# Approximate values from a learned model for real and hypothetical materials (not simulated directly)

[ML-r2SCAN with HSE06 band edges] Sr₂TiSnN₄ in I4̄, no. 82, antisite N on the Ti sublattice, under the most favorable growth conditions for the defect (remark: further charges may be stable): formation energy with the Fermi level at midgap = 5.2 eV
[ML-r2SCAN with HSE06 band edges] La₂(SeO₃)₃ in Pnma, no. 62, H interstitial defect, under the most favorable growth conditions for the defect (remark: further charges may be stable): formation energy with the Fermi level at midgap = 0.9 eV
[ML-r2SCAN with HSE06 band edges] Bi₄Al₂O₉ in P2₁/c, no. 14, antisite Bi on the Al sublattice, under the most favorable growth conditions for the defect (remark: further charges may be stable): formation energy with the Fermi level at midgap = 1.1 eV
[an ML model of the study of a defect (r2SCAN, against HSE06's band edges, with one trapped carrier's self-interaction removed)] ScTa₃O₉ in C2/c, no. 15, antisite Ta on the Sc sublattice (remark: further charges may be stable): formation energy of the defect with the Fermi level at mid-gap, under growth conditions that favour it = -1.8 eV
[ML-r2SCAN with HSE06 band edges] Cs₄Zr₅O₁₂ in P3₂12, no. 153, F at the O position, under the most favorable growth conditions for the defect (remark: further charges may be stable): formation energy with the Fermi level at midgap = -1.0 eV
[ML-r2SCAN with HSE06 band edges] AgTl₂PSe₄ in I4̄2m, no. 121, interstitial Ag, under the most favorable growth conditions for the defect (remark: further charges may be stable): formation energy with the Fermi level at midgap = 0.8 eV
[ML-r2SCAN with HSE06 band edges] SnO₂ in P4₂/mnm, no. 136, B at the O position, under the most favorable growth conditions for the defect (remark: further charges may be stable): formation energy with the Fermi level at midgap = 3.0 eV
[ML-r2SCAN+rVV10 with HSE06 band edges] Ca10As2S7 in Cmc21, Ta on As's site, in the growth that favours it most (remark: further charges may be stable): formation energy with the Fermi level at midgap = 2.6 eV
[an ML model of the study of a defect (r2SCAN, against HSE06's band edges)] Mg₃Zn₂O₅ in C2/m, no. 12, interstitial Mg (remark: further charges may be stable): formation energy of the defect with the Fermi level at mid-gap, under growth conditions that favour it = 5.1 eV
[ML-r2SCAN+rVV10 with HSE06 band edges] CdSnAsP in Cc, Sn vacancy, in the growth that favours it most (remark: further charges may be stable): formation energy with the Fermi level at midgap = 1.8 eV
[ML-r2SCAN with HSE06 band edges] MgZn3Se4 in I-42m, F on Se's site, in the growth that favours it most (remark: further charges may be stable): formation energy with the Fermi level at midgap = 1.5 eV
[ML-r2SCAN with HSE06 band edges] CsSm(CO3)2 in C2/c, Hf on Sm's site, in the growth that favours it most (remark: further charges may be stable): formation energy with the Fermi level at midgap = 0.8 eV
[ML-r2SCAN+rVV10 with HSE06 band edges] SrSn₂F₆ in P1̄, no. 2, F vacancy defect, under the most favorable growth conditions for the defect (remark: further charges may be stable): formation energy with the Fermi level at midgap = 0.7 eV
[ML-r2SCAN with HSE06 band edges] La₂O₂Te in I4/mmm, no. 139, interstitial La, under the most favorable growth conditions for the defect (remark: further charges may be stable): formation energy with the Fermi level at midgap = 4.7 eV
[ML-r2SCAN with HSE06 band edges] KNa₂Bi in Fm3̄m, no. 225, Sn at the Bi position, under the most favorable growth conditions for the defect (remark: further charges may be stable): formation energy with the Fermi level at midgap = 0.3 eV
[ML-r2SCAN with HSE06 band edges] CaGe7P10 in P1, Ru on Ca's site, in the growth that favours it most (remark: further charges may be stable): formation energy with the Fermi level at midgap = 2.4 eV
[ML-r2SCAN+rVV10 with HSE06 band edges] SnSe₂ in P3̄m1, no. 164, N at the Se position, under the most favorable growth conditions for the defect (remark: further charges may be stable): formation energy with the Fermi level at midgap = 3.3 eV
[ML-r2SCAN with HSE06 band edges] Cu6Zn3Sn3Se4S8 in Cm, Tm on Sn's site, in the growth that favours it most (remark: further charges may be stable): formation energy with the Fermi level at midgap = 1.5 eV
[ML-r2SCAN with HSE06 band edges] CdSnF6 in R-3, Cu on Cd's site, in the growth that favours it most (remark: further charges may be stable): formation energy with the Fermi level at midgap = 0.0 eV
[ML-r2SCAN with HSE06 band edges] CuBSe₂ in I4̄2d, no. 122, F at the Se position, under the most favorable growth conditions for the defect (remark: further charges may be stable): formation energy with the Fermi level at midgap = 2.3 eV
[ML-r2SCAN with HSE06 band edges] AgZn₃InS₅ in P1, no. 1, antisite Zn on the In sublattice, under the most favorable growth conditions for the defect (remark: further charges may be stable): formation energy with the Fermi level at midgap = 0.1 eV
[ML-r2SCAN with HSE06 band edges] AuAl₃As₂Se₂ in P4̄m2, no. 115, Au vacancy defect, under the most favorable growth conditions for the defect (remark: further charges may be stable): formation energy with the Fermi level at midgap = -0.1 eV
[ML-r2SCAN with HSE06 band edges] Sr2ZnMoO6 in Pmmm, Zn on Sr's site, in the growth that favours it most (remark: further charges may be stable): formation energy with the Fermi level at midgap = 2.2 eV
[ML-r2SCAN+rVV10 with HSE06 band edges] HgBeTe2 in P3m1, Te on Be's site, in the growth that favours it most (remark: further charges may be stable): formation energy with the Fermi level at midgap = 1.5 eV